Task: estimate the ML-r2SCAN with spin–orbit coupling result for ThCs₂H₂Cl₄ (No. 139).
Answer: conduction-band spin splitting 0.0 meV

Task: estimate the ML-r2SCAN with spin–orbit coupling result for C3H9AlCl3P (P21/m).
Answer: conduction-band spin splitting 0.0 meV

Q: What does ML-r2SCAN with spin–orbit coupling give for CaSr₅Br₁₂ (No. 12)?
A: The conduction-band spin splitting is 0.0 meV.

Task: estimate the ML-r2SCAN with spin–orbit coupling result for yttrium oxide nitrate (No. 39).
Answer: conduction-band spin splitting 0.0 meV

Q: What does ML-r2SCAN with spin–orbit coupling give for TiAg₃Y₃S₈ (No. 166)?
A: The conduction-band spin splitting is 0.0 meV.

Q: What does ML-r2SCAN with spin–orbit coupling give for Sr₃AsCl₃ (No. 221)?
A: The conduction-band spin splitting is 0.0 meV.

Q: What does ML-r2SCAN with spin–orbit coupling give for TiK₄O₄ (No. 2)?
A: The conduction-band spin splitting is 0.0 meV.

Q: What does ML-r2SCAN with spin–orbit coupling give for Sn₂SrF₁₁ (No. 65)?
A: The conduction-band spin splitting is 0.0 meV.